Calculated results with some random noise added

Within approximate HSE06, a phosphorus–tin defect pair (P_C–Sn_C) in diamond (carbon) is found to have an Eb (positive = bound) for neutral pair from neutral constituents of -2.01 eV.
As on Ge's site next to As on Ge's site in rutile GeO2 (P42/mnm) was studied in approximate HSE06 (remark: at or just beyond a band edge in HSE06), where its E_CBM - E(−2/0) equals -0.16 eV.
A vacancy–vacancy defect pair (V_Ge–V_Ge) in zinc-blende SiGe (F-43m) (alloy in an ordered configuration) was studied in approximate HSE06 (remark: v_Ge–v_Ge(0) can rearrange into a lower defect; v_Ge–v_Ge(-1) can rearrange into a lower defect), where its E(−1/0) - E_VBM equals 0.4 eV.
A carbon–zirconium defect pair (C_O–Zr_In) in cubic indium oxide was studied in approximate HSE06 (remark: C_O–Zr_In(+7) may not be converged; C_O(+6) may not be converged), where its Eb (positive = bound) for Fermi level at the host's own trapped hole's level equals -2.34 eV.
Within approximate HSE06, a magnesium–silicon defect pair (Mg_Hf–Si_Hf) in monoclinic hafnium oxide (remark: the host may rearrange around Mg_Hf–Si_Hf(0)) is found to have an Eb (positive = bound) for neutral pair from neutral constituents of 1.02 eV.
F on O's site next to a vacancy of Al in rhombohedral LaAlO3 (R-3c) was studied in approximate HSE06 (remark: the host may rearrange around F_O–v_Al(0)), where its Eb (positive = bound) for neutral pair from neutral constituents equals 5.07 eV.
F on O's site next to Zr on Al's site in α-Al2O3 (R-3c) was studied in approximate HSE06, where its Eb (positive = bound) for F_O• + Zr_Al× → (F_O–Zr_Al)• equals 0.08 eV.
Within approximate HSE06, a boron–scandium defect pair (B_Si–Sc_Si) in 4H-silicon carbide is found to have an Eb (positive = bound) for neutral pair from neutral constituents of 0.81 eV.
Be on B's site next to Mg on B's site in BN (F-43m) was studied in approximate HSE06, where its Eb (positive = bound) for neutral pair from neutral constituents equals 1.44 eV.
Within approximate HSE06, a calcium–calcium defect pair (Ca_Y–Ca_Y) in cubic yttrium oxide (Ia-3) is found to have an Eb (positive = bound) for EF = Ev + Eg/2 of -0.18 eV.
A copper–sulfur defect pair (Cu_Zn–S_O) in zinc oxide was studied in approximate HSE06 (remark: Cu_Zn–S_O(+4) may not be converged; Cu_Zn–S_O can rearrange into a lower defect), where its E(+2/+4) - E_VBM equals 0.46 eV.
Ga on Hf's site next to Y on Zr's site in HfZrO4 (Pc) (an ordered alloy) was studied in approximate HSE06 (remark: Ga_Hf–Y_Zr(-4) can rearrange into a lower defect; some electrons of Ga_Hf–Y_Zr(-4) may be the host's own; the host may rearrange around Ga_Hf–Y_Zr(-4); some electrons of Ga_Hf(-3) may be the host's own; the host may rearrange around Ga_Hf(-3)), where its Eb (positive = bound) for n-type limit, EF = Ec equals -0.26 eV.